Estimated by a model fitted to DFT

{"formula": "monoclinic ZrO2", "case": "Be on the Zr site next to a C interstitial", "xc": "surrogate HSE06", "pair binding energy (Be_Zr(-2) + C_i(+2) → Be_Zr–C_i(0)) [eV]": 3.43}
{"formula": "Hf0.5Zr0.5O2 in hafnia's polar orthorhombic form, with Hf and Zr in alternate (001) planes", "case": "substitutional Sc on the Zr sublattice next to a Te atom occupying an O site", "xc": "estimated HSE06", "neutral-state association energy [eV]": 1.65}